Estimates, from a fitted model

Columns: ML-estimated E_g [eV]; ML-estimated shear modulus [GPa]; ML-estimated bulk modulus B [gigapascals]; ML-estimated volume per atom [Å³]; ML-estimated total thermal conductivity [W/(m K)]
Fe4O3 [I41/amd]: 1.54, 46, 144, 10.69, 4.24
Ca7Sb10Cl8O18: 3.58, 21, 42.1, 18.59, 1.59
CsGeBiTe4: 0.69, 9, 15.5, 38.2, 0.383
BaTl4Br6: 3.18, 9, 19.0, 33.4, 0.268
Ba1.7Sr0.3ZnWO6: 3.66, 60, 134, 13.41, 2.51
K2TiGe0.1Si5.9O15: 4.25, 49, 83, 13.28, 2.61
Rb3Al4Sn4As3S22: 2.40, 13, 21.9, 25.5, 0.80
Nd3InS6: 1.91, 35, 77, 22.8, 1.22
Sm0.8Dy0.2CrTeO6: 2.74, 73, 151, 12.49, 3.70
KSiP6: 1.74, 18, 28.1, 22.5, 2.95
As2Se2S: 1.90, 13, 17.0, 25.1, 1.30
Ba0.95Mg0.05Li2GeS4: 3.61, 22, 42.3, 22.1, 1.99
Ba3Sn0.25Ge0.75Bi2S8: 1.60, 20, 36.1, 27.2, 0.53
Mg0.3Al0.46P0.7S0.54: 2.02, 40, 67, 19.08, 3.09
Sn2SbO1.6Te0.4Br3: 1.94, 10, 19.2, 28.5, 0.61
BeAgPS4: 3.00, 22, 45.2, 19.34, 1.48